Properties predicted by machine learning

orthorhombic Pt4InCa8Sr2Ba (space group No. 71); ML-DFT (r2SCAN); formation energy: -0.64 eV per atom
trigonal NiScLaP2(01-12) surface (space group No. 164); ML-DFT (r2SCAN); surface energy: 1.07 J/m²
cubic NaBr(100)/tetragonal TeO2(101) interface; ML-r2SCAN+rVV10 with HSE06 band edges; valence offset (film less substrate): 0.50 eV
orthorhombic PbCrMn4O8 (space group No. 65); ML-r2SCAN+U; electron effective mass: 1.32 electron masses
α-Ga2O3(0001) contacted by YGa2; ML-DFT (r2SCAN); interface energy: -1.68 J/m²
cubic CaS(100)/orthorhombic Ca2SiO4(100) interface; ML-r2SCAN+rVV10 with HSE06 band edges; valence offset (film less substrate): 1.83 eV
triclinic C10H12N4OS (space group No. 2); ML-r2SCAN+rVV10; predicted band gap: 2.95 eV
orthorhombic Al5Mg2Si2SbAs8(120) surface (space group No. 19); ML-r2SCAN+rVV10; ionization energy: 5.27 eV